Properties predicted by machine learning for known or invented materials

[ML-r2SCAN meta-GGA] Rb2Mg4TiF14 (C2/m), (001) surface: VBM depth below vacuum = 7.90 eV
[ML-DFT (PBEsol)] hexagonal Sc6VRe3C5 (P6_3/mmc, no. 194): compression modulus = 166 GPa
[ML-r2SCAN meta-GGA] orthorhombic magnesium selenide (Cmc2_1, no. 36), 300 K: lattice contribution to thermal conductivity in the isotopically pure limit = 16.1 W/m·K
[ML-r2SCAN meta-GGA] orthorhombic LaIrSb (Pnma, no. 62): intraband plasma frequency = 3.08 eV
[ML-r²SCAN+rVV10 with HSE06 band edges] Pt(100)/1L PbI2 (remark: this method failed a lab check): electron Schottky barrier = 0.93 eV
[an ML model of a dielectric-dependent hybrid+SOC] AgNbO3/PbZrO3 interface (substrate: Ba0.5Pb0.5SnO3(001)) (remark: this method failed a lab check): conduction band offset of PbZrO3 with respect to AgNbO3 = 1.30 eV
[ML-r2SCAN meta-GGA] a-SiO2/a-HfO2 (oxide layer: 75% Dy + 25% Te) (remark: a learned potential made the glass; this method failed a lab check; the HfO2 is largely crystalline): ΔVth = -0.418 V
[ML-r²SCAN+D3] amorphous Sb15Si16S69 (remark: a learned potential made the glass): energy of formation = -0.37 eV atom⁻¹
[ML-r2SCAN meta-GGA] orthorhombic SrRh4B4 (Cmmm, no. 65): E_f = -0.49 eV atom⁻¹
[ML-HSE06 hybrid DFT] monoclinic AgCrTiS4 (P2_1/m, no. 11): estimated energy band gap = 0.94 eV
[ML-r²SCAN+rVV10] monoclinic ZrRuF8 (P2_1/c, no. 14): E_f = -2.98 eV atom⁻¹
[ML-DFT (PBEsol)] Pt9AgSn2 (P4/mmm), (113) surface: vacuum work function = 5.15 eV
[ML-r2SCAN meta-GGA] cubic Ti3VC3N (I4_132, no. 214), neutral nitrogen vacancy (Vac(N)), N-rich: ΔEf = 2.87 eV
[ML-r²SCAN+rVV10] R-3 La4Ti3O12(01-12) on Pnma GeS(100) (remark: this method failed a lab check): work of separation W_sep = 0.87 J/m^2
[ML-r2SCAN meta-GGA] orthorhombic IrAu3Zn4 (Amm2, no. 38), (100) surface plane: vacuum work function = 4.63 eV
[ML-r2SCAN meta-GGA] Tl on top of AlGaN2(0001): energy per unit interface area = 1.60 J/m^2